Surrogate-model predictions

Calculations on niobium diselenide (0001) [P63/mmc] covered by titanium monosilicide (001) [Pnma] with ML-estimated r2SCAN+rVV10 yield a work of separation W_sep of 1.23 J/m². With ML-estimated r2SCAN+rVV10, we obtain for lithium oxide (111) [Fm-3m] covered by antimony(0001) [R-3m] (remark: this method failed a lab check: work of separation) a work of separation W_sep of 0.29 J/m².